Approximate values: calculated results with some random noise added.

Approximate r2SCAN puts the segregation energy (from the interior of Si0.75Ge0.25) for interstitial H at the Si/Si0.75Ge0.25(001) interface (0.83×10¹⁴ per cm²) (remark: the alloy is an ordered stand-in) at 0.0 eV.
For the energy relative to the main interface site (in place of Al, in the interior of AlAs) for substitutional Zn on the Al or Ga site at the AlAs/GaAs(001) heterointerface (1.56×10¹⁴ per cm²), the approximate r2SCAN value is 0.3 eV.
Our approximate r2SCAN estimate of the lowest energy found relative to the nearest pair (charge -2, 4.72 Å apart) for the calcium-nitrogen pair (Ca_{Y}–N_{O}) in cubic Y2O3 (Ia-3, No. 206) is -0.27 eV.
Applied to Ag on Zn's site next to S on O's site in wurtzite ZnO (P63mc), approximate HSE06 gives the transition level above valence band (0/-1) as about 1.5 eV.
Property: upper bound on the migration barrier (in all three dimensions); system: the silicon–vacancy pair moving on the titanium sublattice in TiO2 (I41/amd, No. 141, anatase, charge state -4); approximate r2SCAN value: about 3.02 eV.
Note that the approximate r²SCAN+rVV10 unrelaxed work of separation for the 1L tin disulfide/magnesium(0001) interface (remark: the sheet didn't stay whole) is 9.66 J/m².
Estimated migration barrier (within the (1 0 0) plane) for interstitial argon diffusion in ZrO2 (P21/c, No. 14, monoclinic, charge state 0) (approximate r2SCAN): about 2.58 eV.
Our approximate r²SCAN+rVV10 with HSE06 band edges estimate of the hole barrier for tantalum(V) nitride (001) with an yttrium phosphide (100) overlayer (remark: this method failed a lab check: a barrier's change between two metals on one substrate) is 1.3 eV.
The approximate r²SCAN+rVV10 with HSE06 band edges functional places the hole barrier from the lower sheet into the upper for BN on MoSe2 (remark: this method failed a lab check: barrier for holes) at 0.81 eV.
For the hafnium-nitrogen pair (Hf_{In}–N_{O}) in bixbyite In2O3 (Ia-3, No. 206) (remark: Hf_In–N_O(+5) has rearranged away from the named sites; Hf_In–N_O(+5) may not be converged), the metastable transition level above valence band (+5/+4) expected from approximate r2SCAN is about 0.3 eV.
Note on substitutional B on the Ga or In site at the In0.25Ga0.75N/GaN(0001) heterointerface (0.71×10¹⁴ per cm²): segregation energy (from the interior of In0.25Ga0.75N) with approximate r2SCAN is about 0.05 eV.
Approximate HSE06 puts the binding energy (positive if they attract) (between neutral defects) for the nitrogen-phosphorus pair (N_{O}–P_{Si}) in zircon-type ZrSiO4 at 4.81 eV.
Density functional theory with approximate r2SCAN puts the binding energy (positive if they attract) (B_C(0) + B_C(+1) → B_C–B_C(+1)) for the boron-boron pair (B_{C}–B_{C}) in 4H-SiC at about 0.4 eV.
We consider the calcium-germanium pair (Ca_{Ga}–Ge_{Ga}) in monoclinic Ga2O3, for which the approximate HSE06 binding energy (positive if they attract) (between neutral defects) is 3.61 eV.
The approximate r²SCAN+rVV10 with HSE06 band edges functional places the electron barrier for Pnma CoB(210) on R-3 BiI3(01-12) (remark: this method failed a lab check: a barrier's change between two metals on one substrate) at 0.7 eV.
Based on approximate PBE0, the binding energy (positive if they attract) (Cl_O(+1) + Li_Ga(-2) → Cl_O–Li_Ga(-1)) for the chlorine-lithium pair (Cl_{O}–Li_{Ga}) in beta-Ga2O3 is estimated at about 1.70 eV.
